Estimated by a model fitted to DFT

β-Ga2O3 in C2/m, Mg on Ga's site next to interstitial F by ML-DFT-HSE06 => binding energy of the complex (> 0 is attractive) for (Mg_Ga–F_i)[1+] from Mg_Ga[0] + F_i[1+] 0.86 eV
magnesium oxide, interstitial Ni atom paired with a Zr dopant on a Mg site by surrogate DFT-HSE06 (remark: shallow levels aren't counted) => (2+/1+) defect level above the top of the valence band 4.57 eV